ML estimates for possibly hypothetical materials (not calculations).

Formula	Space group	Functional	Direct absorption onset at α = 1 μm⁻¹ [eV]
Be7P10	Fdd2	ML-r²SCAN shifted to the HSE06 gap	2.5